# Neural-network predictions for known or invented materials

Ni (111) on a LaGaO3 (120) (orthorhombic perovskite structure) substrate
functional: ML-r2SCAN+rVV10
remark: this method failed a lab check
interface separation energy: 1.51 J m-2

CoAl(110) on VB(111) (CrB structure)
functional: ML-r2SCAN+rVV10
remark: this method failed a lab check
interface separation energy: 4.37 J m-2